SnCaSr2O [P4/mmm] / ML-r²SCAN+rVV10 / single-crystal elastic constant C33: 112 GPa
Hf4VNi3Te9 [P63/mmc] / ML-DFT-r2SCAN / single-crystal elastic constant C33: 129 GPa
PtW2C [Pm] / ML-DFT-r2SCAN / single-crystal elastic constant C33: 547 GPa
LiTlPo [P4/nmm] / ML-DFT-r2SCAN / single-crystal elastic constant C33: 34 GPa
BiGaBa [P3m1] / ML-r²SCAN+rVV10 / single-crystal elastic constant C33: 47 GPa
Nb3Si2Ge4W24 [Pbam] / ML-DFT-r2SCAN / single-crystal elastic constant C33: 494 GPa
Gd3AgAs2S2 [P-4m2] / ML-r²SCAN+rVV10 / single-crystal elastic constant C33: 122 GPa
Rh2NiSc3Si3 [Amm2] / ML-DFT-r2SCAN / single-crystal elastic constant C33: 244 GPa
ordered Na1.5Cs0.5O [Ibam] / ML-DFT-r2SCAN / single-crystal elastic constant C33: 68 GPa
C9H16ClSrTiO8 [P-1] / ML-r²SCAN+rVV10 / single-crystal elastic constant C33: 37 GPa
AuPd6Hf [P4/mmm] / ML-DFT-r2SCAN / single-crystal elastic constant C33: 223 GPa
Rb3Nb(O2)4 [I-42m] / ML-DFT-r2SCAN / single-crystal elastic constant C33: 56 GPa
Ir3RuHf2 [P2_1/c] / ML-DFT-r2SCAN / single-crystal elastic constant C33: 429 GPa
AuAlCa [P-1] / ML-DFT-r2SCAN / single-crystal elastic constant C33: 98 GPa
MgPt6Cr2 [C2/m] / ML-DFT-r2SCAN / single-crystal elastic constant C33: 301 GPa
CuNi8Zr3 [R3m] / ML-DFT-r2SCAN / single-crystal elastic constant C33: 312 GPa
SmLiOTe [P4/nmm] / ML-DFT-r2SCAN / single-crystal elastic constant C33: 78 GPa
Ti2NbN [R-3m] / ML-DFT-r2SCAN / single-crystal elastic constant C33: 324 GPa
TeS [P1] / ML-r²SCAN+rVV10 / single-crystal elastic constant C33: 38 GPa
Mn2YbSi2 [I4/mmm] / ML-DFT-r2SCAN / single-crystal elastic constant C33: 178 GPa
CsAgN2O6 [P2_1/c] / ML-DFT-r2SCAN / single-crystal elastic constant C33: 33 GPa
Mo6AgC [P4mm] / ML-DFT-r2SCAN / single-crystal elastic constant C33: 370 GPa
Y2Se5O13 [P-1] / ML-r²SCAN+rVV10 / single-crystal elastic constant C33: 76 GPa
InCo3Cu4 [P4/mmm] / ML-DFT-r2SCAN / single-crystal elastic constant C33: 183 GPa